{"formula": "(201)-oriented Ge₂Mo₃ surface", "sg": "P4/mbm", "xc": "ML-RPBE", "hydrogen adsorption energy calculated with the RPBE functional [eV]": -0.7}